Estimates, from a fitted model

Columns: ML-estimated enthalpy of formation from the elements [eV atom⁻¹]; ML-estimated bulk modulus B [GPa]; ML-estimated melting point [K]
La5Bi3: -0.97 54 1983
LaW: 0.20 75 1638
Y2NbFe4Pt3: -0.52 149 1639
Ho4Al12VRh2: -0.60 104 1625
Sr2ZnP2: -1.04 52 1559
Cs2KGdI6 (Fm-3m): -1.72 12.1 928
BICl2: -0.75 6.4 236
Mn4Co3BiAs3: -0.23 95 1220
Pr7Ni3: -0.22 38.2 890
KZnN: -0.19 59 1117
Rb2ZrO3: -2.76 51 1480
Ga7Pt10: -0.60 191 1340
Hf0.95Dy0.05Co: -0.45 155 1825
EuCoO3: -2.42 177 1859
CaBr3: -1.89 15.8 810
BiS0.76Se0.24I (Pnma): -0.39 24.0 802